Predictions of a model fitted to DFT for real and hypothetical materials.

formula	space group	system	theory	remark	result
cubic ZrO2(111) with a BAs(110) overlayer	-	-	ML-r²SCAN+rVV10 with HSE06 band edges	-	barrier height for holes going from the film to the substrate 3.6 eV
BaLa2TiO6	Pc	(001) facet, from the bulk band edges	ML-DFT-r2SCAN	-	E_vac − E_VBM 4.2 eV
a-(Bi2O3)0.695(TiO2)0.305	-	-	ML-r²SCAN with HSE06's shift	a learned potential made the glass; this method failed a lab check	predicted Tauc gap energy ET 3.2 eV
Ca2Ce3Ni4B6Os5Ru10	Pm	-	ML-DFT-r2SCAN	-	bulk modulus K 218 GPa